Machine-learning estimates, not calculations

ML-predicted HSE06 gives the Al_Si-Se_Si complex in zinc-blende SiC a reaction energy gain for Al_Si(-1) + Se_Si(+1) → Al_Si–Se_Si(0) of 0.55 eV.
ML-predicted HSE06 predicts that a complex of interstitial chromium and an iron interstitial in monoclinic HfO2 in P21/c (remark: shallow levels aren't counted) has a E(0/-1) − E_VBM of 4.92 eV.
estimated HSE06 predicts that the 1NN complex of Mo on the Al sublattice with Mg occupying one Al site in theta-Al2O3 in C2/m has a binding energy (positive if they attract) (Mg_Al(-1) + Mo_Al(0) → Mg_Al–Mo_Al(-1)) of 0.08 eV.
ML-predicted r2SCAN gives the +1 state of Au atom at an interstitial site in ZrO2 (tetragonal) an energy barrier for diffusion (excluding formation) of 1.55 eV.